Estimated by a model fitted to DFT

[estimated r²SCAN+rVV10] PtSe2(0001) (P-3m1)/Ti2GaC(0001) (P6_3/mmc): separation work = 2.8 J/m²
[estimated r²SCAN+rVV10] Fm-3m GeTe(100) on P42/mnm TiO2(100): separation work = 0.3 J/m²
[estimated r²SCAN+rVV10] C(0001) (P6_3/mmc)/Nb3Sn(111) (Pm-3n): separation work = 1 J/m²
[estimated r²SCAN+rVV10] PdCoO2(0001) (R-3m)/TiGa3(101) (I4/mmm): separation work = 4.6 J/m²
[estimated r²SCAN+rVV10] NbB(111) (Cmcm)/Cu(100) (Fm-3m): separation work = 3.6 J/m²
[estimated r²SCAN+rVV10] AgAlS2(101) (I-42d)/KAuO2(010) (Pmmm): separation work = 0.4 J/m²
[estimated r²SCAN+rVV10] SrGa4(101) (I4/mmm)/MgSiAs2(100) (I-42d) (remark: this method failed a lab check: work of separation): separation work = 1.5 J/m²
[estimated r²SCAN+rVV10] Cmcm V2B3(010) on F-43m GaSb(110) (remark: this method failed a lab check: work of separation): separation work = 2.8 J/m²
[estimated r²SCAN+rVV10] I23 Bi12SiO20(110) on Ia-3 AgSbF6(110): separation work = 0.6 J/m²
[estimated r²SCAN+rVV10] Li(110) on Al-ended LiAlO2(101) (γ-LiAlO2 structure) (remark: this method failed a lab check: a work of adhesion's change between two substrates): ideal work of separation (W_sep) = 2 J/m²
[estimated r²SCAN+rVV10] TbTe(100) (Fm-3m)/Zr5Te6(10-11) (P-3m1): separation work = 0.6 J/m²
[estimated r²SCAN+rVV10] Cmcm NiB(110) on P6/mmm YSi2(10-11): separation work = 3.1 J/m²
[estimated r²SCAN+rVV10] W2B(001) (I4/mcm)/Ba3SnO(110) (Pm-3m): separation work = 1.2 J/m²
[estimated r²SCAN+rVV10] Tm(10-10) (P6_3/mmc)/TiN(100) (Fm-3m): separation work = 2.4 J/m²
[estimated r²SCAN+rVV10] Ce(111) on Mo2C(110) (ζ-Fe2N structure) (remark: this method has passed no lab check, and failed one on pairs that react): ideal work of separation (W_sep) = 4 J/m²
[estimated r²SCAN+rVV10] F-43m NiMnSb(100) on P-62m TaN(11-20): separation work = 2.6 J/m²
[estimated r²SCAN+rVV10] Hf3Si2(110) (P4/mbm)/Tm(10-11) (P6_3/mmc): separation work = 3.3 J/m²
[estimated r²SCAN+rVV10] PdHg(101) (P4/mmm)/InSb(110) (F-43m) (remark: this method failed a lab check: work of separation): separation work = 1.2 J/m²
[estimated r²SCAN+rVV10] PtSb(10-10) (P6_3/mmc)/Ni2Si(101) (Pnma): separation work = 2.1 J/m²
[estimated r²SCAN+rVV10] Pt(111) (Fm-3m)/NaH(100) (Fm-3m) (remark: this method failed a lab check: work of separation): separation work = 1.8 J/m²
[estimated r²SCAN+rVV10] SnSe2(0001) (P-3m1)/In2Si2O7(010) (C2/m): separation work = 0.5 J/m²
[estimated r²SCAN+rVV10] Im-3m Fe(100) on Fm-3m Cu(111): separation work = 3.2 J/m²
[estimated r²SCAN+rVV10] WTe2(001) (Pmn2_1)/Hf(10-11) (P6_3/mmc): separation work = 1.7 J/m²
[estimated r²SCAN+rVV10] Au(111) (Fm-3m)/NdPt2(110) (Fd-3m): separation work = 2.6 J/m²